Estimated by a model fitted to DFT

Formula	Case	Method	Result
hafnon (HfSiO4)	first-neighbour pair formed by the N_i defect and the Ba_Si substitutional defect	surrogate HSE06	binding energy evaluated at the conduction band's bottom -2.77 eV
α-Al2O3	Be on the Al sublattice and Ge occupying one Al site side by side	estimated HSE06	charge-conserving binding energy for Be_Al(-1) + Ge_Al(+1) → Be_Al–Ge_Al(0) 0.72 eV
β-Si3N4	H interstitial beside Na substituting for Si	estimated HSE06	binding energy (positive if they attract) (Na_Si(0) + H_i(+1) → Na_Si–H_i(+1)) 1.37 eV
2H-AlN	nearest-neighbor pair of an O_N substitution and Cl on the N site	ML-HSE06	association energy for Cl_N(0) + O_N(+1) → Cl_N–O_N(+1) 1 eV